Estimated by a model fitted to DFT

compound & space group & system & method & result \\
\hline
monoclinic HfZrO4 & Pc, No. 7 & Ga–La complex (Ga_Zr–La_Zr), chemically ordered alloy & estimated HSE06 & binding energy (positive if they attract) (between neutral defects) 1.09 eV \\
monoclinic ZrO2 & - & Ca–O complex (Ca_Zr–O_i) & ML-HSE06 & binding energy (positive if they attract) (Ca_Zr(-2) + O_i(0) → Ca_Zr–O_i(-2)) 0.5 eV \\
monoclinic HfO2 & - & Be–Cu complex (Be_Hf–Cu_i) & surrogate HSE06 & binding energy (positive if they attract) (between neutral defects) 7.19 eV \\
GaN & - & Ca–Te complex (Ca_Ga–Te_N) & surrogate HSE06 & binding energy (positive if they attract) (Ca_Ga(0) + Te_N(+1) → Ca_Ga–Te_N(+1)) 1.03 eV \\
α-quartz SiO2 & P3221 & interstitial F next to interstitial K & ML-predicted HSE06 & binding energy (positive if they attract) (Fermi level at mid-gap) 1.52 eV \\
Si & - & Co–Fe complex (Co_i–Fe_i) & estimated HSE06 & binding energy (positive if they attract) (Co_i(+1) + Fe_i(+1) → Co_i–Fe_i(+2)) -0.18 eV \\
cubic diamond (C) & - & H–N complex (H_i–N_i) & ML-predicted HSE06 & binding energy (positive if they attract) (Fermi level at the conduction band's bottom) 0.93 eV \\
4H-SiC & - & As–Ti complex (As_C–Ti_Si) & surrogate HSE06 & binding energy (positive if they attract) (between neutral defects) 1.26 eV \\
zinc-blende SiGe & F-43m & K on Ge's site next to S on Ge's site, an ordered alloy & estimated HSE06 & binding energy (positive if they attract) (K_Ge(-1) + S_Ge(+2) → K_Ge–S_Ge(+1)) 1.54 eV \\
ZnO & - & Co–F complex (Co_i–F_i) & ML-estimated HSE06 & binding energy (positive if they attract) (Fermi level at the valence band's top) 0.88 eV \\
theta-Al2O3 & - & Mg–Si complex (Mg_Al–Si_O) & surrogate HSE06 & binding energy (positive if they attract) (Mg_Al(-1) + Si_O(+2) → Mg_Al–Si_O(+1)) 1.58 eV \\
alpha-quartz GeO2 & P3_121, No. 152 & P–Fe complex (P_Ge–Fe_i) & ML-HSE06 & binding energy (positive if they attract) (P_Ge(+1) + Fe_i(0) → P_Ge–Fe_i(+1)) 0.22 eV \\
monoclinic InGaZnO4 & P2/m, No. 10 & Fe–Re complex (Fe_In–Re_Ga), chemically ordered alloy & surrogate HSE06 & binding energy (positive if they attract) (Fe_In(0) + Re_Ga(+3) → Fe_In–Re_Ga(+3)) 0.15 eV \\
bixbyite In2O3 & Ia-3 & La on In's site next to Sr on In's site & ML-estimated HSE06 & binding energy (positive if they attract) (La_In(0) + Sr_In(+1) → La_In–Sr_In(+1)) 0.37 eV \\
β-Ga2O3 & C2/m & Al on Ga's site next to interstitial C & ML-estimated HSE06 & binding energy (positive if they attract) (Al_Ga(0) + C_i(+2) → Al_Ga–C_i(+2)) 0.07 eV \\
AlN & - & C–I complex (C_N–I_N) & ML-estimated HSE06 & binding energy (positive if they attract) (Fermi level at mid-gap) 1.29 eV \\